Estimates, from a fitted model

Columns: ML-estimated band gap [eV]; ML-estimated volume per atom [Å³]; ML-estimated volume modulus [GPa]
Lu₃Nb₃CrCoO₁₅ is 2.6 11.79 169
CsLi₁₉P₃S₁₅Br₅ is 3.7 20.6 26.7
K₅Ga₂Se₆ is 2.7 31.4 20.1
Sn₂Ti₄O₉Cl₁.₈Br₀.₂ is 2.3 14.16 76
Sr₃ZnAg₄As₄ is 0.55 22.6 59
Se₀.₀₅Te₀.₉₅ is 0.36 33.5 20.1
Ba₂Sm₀.₇₅Nd₀.₂₅TaO₆ is 4.4 15.67 141
In₃AgS₅ is 1.8 22.6 64
Bi₂CaSe₄ is 0.61 28.1 43.5
RbAg2Se6O is 1.9 26.2 20.0
Nd₁.₇₄La₀.₂₆Sn₂O₇ is 4.4 13.43 189
KGdSe2 is 3.1 29.4 38.0
AgRh₀.₅Fe₁.₅Se₄ is 0.38 20.4 62
La₃MoO₇ is 1.8 14.83 102
Sr0.9Ca0.1Al2C2 is 1.6 14.08 119
Na2In2Sn0.98Ge0.02S6 is 2.7 25.9 23.2
ScAsO4 is 5.6 11.30 175
NaBe2AuO3F2 is 2.8 11.43 63
Ca₀.₀₅₃₅Mg₁.₀₁₆₅Ga₁.₉₄O₄ is 5.3 10.20 179
KZrAgS3 is 1.9 23.0 40.1
BaFeB₃O₇ is 2.6 11.65 80
CdPbS₂ is 1.7 23.4 51
Ni₂AgPO₄ is 3.1 11.35 108
Ge0.62Sn0.38Sb2Te4 is 0.38 30.9 34.2
Hg₀.₀₈Cd₀.₉₂S is 2.1 25.1 60
BiSbSe₂O is 0.69 23.2 57
YHBa₃O₆ is 4.0 16.58 79
Pb₀.₉₇In₀.₀₃S is 0.52 26.1 52
BiI₀.₃Br₀.₇O is 2.0 22.1 41.8
Rb₂Sr₄Sb₄S₆O₅ is 2.6 23.9 33.8
Sb₂S₀.₀₂O₂.₉₈ (Pnma) is 3.3 16.70 28.6
NaYbSe₁.₈₅O₀.₁₅ (R3̄m) is 1.9 23.7 49.2